Estimates, from a fitted model

# ML-estimated band gap energy [electron-volts]; ML-estimated bulk modulus K [GPa]; ML-estimated heat conductivity [W/(m K)]; ML-estimated ion-clamped dielectric constant; ML-estimated volume per atom [Å³ per atom]
O₅Sc₂Sr₂ | 5.36, 120, 3.0, 3.7, 14.52
Ba₂SmReO₆ | 0.89, 150, 2.5, 6.0, 15.10
Ba₆Mg₆Sn₇Bi₆P₈ | 0.31, 41, 2.4, 13, 28.9
K₃NdTa₀.₀₈V₁.₉₂O₈ | 3.63, 49, 1.9, 3.2, 16.65
AuCeSe₃Sr | 1.71, 49, 0.9, 6.9, 26.2
TiTeO₅ [C2/c, #15] | 3.22, 120, 5.9, 4.7, 11.57
Mg₀.₈₇Ni₀.₁₃O | 4.75, 160, 13, 3.2, 9.32
Ag₀.₈₇K₀.₁₃SnI₃ | 1.81, 17, 0.25, 6.9, 36.4
K₀.₆Cs₀.₄F | 10.15, 29, 1.4, 2.0, 22.0
RbScHgSe₃ | 2.09, 31, 0.68, 6.3, 27.8
Bi₃CsTe₅ | 0.16, 26, 0.71, 22, 37.7
GdBiS₃ | 1.06, 60, 0.75, 10, 23.6
Y0.17Ca0.83MnO3 | 1.47, 190, 3.1, 6.6, 10.56
Ag5AsSe4 | 1.03, 41, 0.25, 10, 22.3
Ag₆PO₅Br | 2.08, 70, 0.69, 4.5, 15.74
BaZnBi₂O₅ | 2.67, 60, 1.2, 4.8, 16.52